amorphous Si0.47B0.14N0.05H0.34 (2.027 g/cc)
functional: ML-r2SCAN+rVV10
remark: a learned potential made the glass
Young's modulus: 82 GPa

amorphous Nb47Pb44Ti9 oxide
functional: ML-r2SCAN+rVV10
remark: a learned potential made the glass
formation energy: -2.4 eV/atom

CuPd(110)/B-terminated aluminium diboride-structured ScB2(0001) interface
functional: ML-r2SCAN+rVV10
remark: this method failed a lab check
work of separation: 4.4 J/m²

tetragonal CuAlSe2(101) deposited on perovskite LaLuO3(001)
functional: ML-r2SCAN+rVV10
remark: this method failed a lab check
work of separation: 1.5 J/m²

interface of β-Al1.25In0.5Ga0.25O3 with β-(AlxGa1−x)2O3 (x = 0.625), (010) orientation, at the in-plane lattice constant of β-Al1.5In0.5O3
functional: an ML model of a dielectric-dependent hybrid with spin–orbit coupling
remark: this method failed a lab check
electron barrier from the first layer into the second: 0.9 eV

Si(111)/Er5Si3 interface, with interfacial Er
functional: ML-DFT (r2SCAN)
interface energy: 0.2 J/m²

Im-3m Fe(110) on Cmcm InBr(010)
functional: ML-r2SCAN+rVV10 with HSE06 band edges
remark: this method failed a lab check
electron barrier: 0.5 eV

amorphous SiO2 with a Nb3Ru overlayer
functional: ML-DFT (r2SCAN)
remark: a learned potential made the glass
unrelaxed work of separation: 2.1 J/m²